Sr5Ta1.68Nb2.32O15 [P-3m1] features an ML-estimated static relative permittivity of 41.